{"formula": "Zr", "sg": "P6/mmm", "case": "Mn at infinite dilution", "xc": "ML-r2SCAN", "heat of solution with respect to the pure elemental solute [eV]": 0.37}
{"formula": "Ba₅(BO₃)₃(CN)", "sg": "C222₁", "case": "missing B atom", "xc": "ML-HSE06", "remark": "further charges may be stable", "transition level ε(+/0) measured from the VBM [eV]": 1.53}